ML-DFT-r2SCAN predicts that a-La$_{2}$O$_{3}$-SiO$_{2}$-TiO$_{2}$ (31.6 mol% La$_{2}$O$_{3}$ and 13.2 mol% TiO$_{2}$, balance SiO$_{2}$) (remark: a learned potential made the glass) has a formation energy of -3.4 eV/atom.
ML-G0W0 with spin-orbit coupling predicts that Be2Cd5Mg2Te3Se6 (No. 119) has an estimated band gap of 2.3 eV.
ML-DFT-r2SCAN gives SrMgGe2O6 (C2/c) (at 300 K) an isotopically pure lattice thermal conductivity of 5 W/(m K).
ML-DFT-HSE06 gives a (110) slab of TiCu2Li2S4 (No. 121) (from the bulk band edges) an ionization energy of 5.6 eV.
an ML model of a dielectric-dependent hybrid + SOC gives β-AlIn0.25Ga0.75O3/β-Al0.25In0.25Ga1.5O3 on β-Al0.75Ga1.25O3(001) (remark: this method failed a lab check) an electron barrier from the first layer into the second of -0.5 eV.
ML-DFT-r2SCAN predicts that the (110) surface of Fe2CuPdRh4O10 (Cmcm) has a surface energy of 1.5 J/m2.
ML-DFT-HSE06 predicts that HfRb14P14S44 (No. 12) has an electronic permittivity of 3.7.
ML-DFT-r2SCAN gives a (311) slab of MnYBa2O6 (No. 225) a work function of 4.5 eV.